Q: What does ML-r2SCAN+rVV10 give for the Ni(111)/1L-ZrS2 contact?
A: The unrelaxed work of separation W_sep is 1.60 J m⁻².

Task: estimate the ML-r2SCAN+rVV10 result for monolayer HfSe2 on Bi(01-12).
Answer: unrelaxed work of separation W_sep 0.34 J m⁻²

Task: estimate the ML-r2SCAN+rVV10 result for monolayer α-In2Se3 (octahedral In down) on Ni(100).
Answer: unrelaxed work of separation W_sep 4.27 J m⁻²

Task: estimate the ML-r2SCAN+rVV10 result for the AuAl2(111)/1L-GaTe contact.
Answer: unrelaxed work of separation W_sep 0.44 J m⁻²

Q: What does ML-r2SCAN+rVV10 give for the Al(100)/1L-HfSe2 contact?
A: The unrelaxed work of separation W_sep is 0.38 J m⁻².

Q: What does ML-r2SCAN+rVV10 give for the TiSe2/1L-MoTe2 contact?
A: The unrelaxed work of separation W_sep is 0.30 J m⁻².

Task: estimate the ML-r2SCAN+rVV10 result for the Pb(100)/1L-MoSSe (Se side down) contact.
Answer: unrelaxed work of separation W_sep 0.38 J m⁻²

Q: What does ML-r2SCAN+rVV10 give for the Al(110)/1L-WSSe (S side down) contact?
A: The unrelaxed work of separation W_sep is 0.59 J m⁻².

Task: estimate the ML-r2SCAN+rVV10 result for the Zn(0001)/1L-PdS2 contact.
Answer: unrelaxed work of separation W_sep 0.48 J m⁻²

Task: estimate the ML-r2SCAN+rVV10 result for monolayer SnS on Ca2N.
Answer: unrelaxed work of separation W_sep 2.32 J m⁻²

Q: What does ML-r2SCAN+rVV10 give for the Pb(100)/1L-α-In2Se3 (tetrahedral In down) contact?
A: The unrelaxed work of separation W_sep is 0.28 J m⁻².

Q: What does ML-r2SCAN+rVV10 give for the PdTe2/1L-ZrNCl contact?
A: The unrelaxed work of separation W_sep is 0.20 J m⁻².

Q: What does ML-r2SCAN+rVV10 give for the In(101)/1L-ZrS2 contact?
A: The unrelaxed work of separation W_sep is 0.57 J m⁻².

Q: What does ML-r2SCAN+rVV10 give for monolayer ZrNCl on AuIn2(111)?
A: The unrelaxed work of separation W_sep is 0.29 J m⁻².

Q: What does ML-r2SCAN+rVV10 give for the Ru(0001)/1L-WSSe (Se side down) contact?
A: The unrelaxed work of separation W_sep is 1.27 J m⁻².

Q: What does ML-r2SCAN+rVV10 give for the Ni(100)/1L-BiOI contact?
A: The unrelaxed work of separation W_sep is 0.87 J m⁻².

Q: What does ML-r2SCAN+rVV10 give for monolayer ZrNCl on WSi2(110)?
A: The unrelaxed work of separation W_sep is 0.38 J m⁻².

Task: estimate the ML-r2SCAN+rVV10 result for the NbS2/1L-PtS2 contact.
Answer: unrelaxed work of separation W_sep 0.29 J m⁻²

Q: What does ML-r2SCAN+rVV10 give for the HfSiS/1L-WSi2N4 contact?
A: The unrelaxed work of separation W_sep is 0.32 J m⁻².

Q: What does ML-r2SCAN+rVV10 give for the Mo(111)/1L-ZrS3 contact?
A: The unrelaxed work of separation W_sep is 5.17 J m⁻².

Task: estimate the ML-r2SCAN+rVV10 result for the In(001)/1L-α-In2Se3 (octahedral In down) contact.
Answer: unrelaxed work of separation W_sep 0.51 J m⁻²

Task: estimate the ML-r2SCAN+rVV10 result for the Cu(111)/1L-PbI2 contact.
Answer: unrelaxed work of separation W_sep 0.42 J m⁻²

Task: estimate the ML-r2SCAN+rVV10 result for the Td-WTe2/1L-SnS contact.
Answer: unrelaxed work of separation W_sep 0.32 J m⁻²

Q: What does ML-r2SCAN+rVV10 give for the Ru(10-10)/1L-HfSe2 contact?
A: The unrelaxed work of separation W_sep is 1.51 J m⁻².

Q: What does ML-r2SCAN+rVV10 give for the Cu3Au(111)/1L-HfS2 contact?
A: The unrelaxed work of separation W_sep is 0.80 J m⁻².

Q: What does ML-r2SCAN+rVV10 give for the TiC(100)/1L-GeSe contact?
A: The unrelaxed work of separation W_sep is 0.90 J m⁻².

Task: estimate the ML-r2SCAN+rVV10 result for the Sc(0001)/1L-InSe contact.
Answer: unrelaxed work of separation W_sep 5.61 J m⁻²

Q: What does ML-r2SCAN+rVV10 give for monolayer HfSe2 on NbS2?
A: The unrelaxed work of separation W_sep is 0.27 J m⁻².

Task: estimate the ML-r2SCAN+rVV10 result for the TiSe2/1L-MoSSe (S side down) contact.
Answer: unrelaxed work of separation W_sep 0.28 J m⁻²

Q: What does ML-r2SCAN+rVV10 give for monolayer GeS on 1T-TaSe2?
A: The unrelaxed work of separation W_sep is 0.32 J m⁻².

Task: estimate the ML-r2SCAN+rVV10 result for the NiSi2(110)/1L-antimonene contact.
Answer: unrelaxed work of separation W_sep 0.64 J m⁻²

Task: estimate the ML-r2SCAN+rVV10 result for monolayer TiS3 on Sn(100).
Answer: unrelaxed work of separation W_sep 0.43 J m⁻²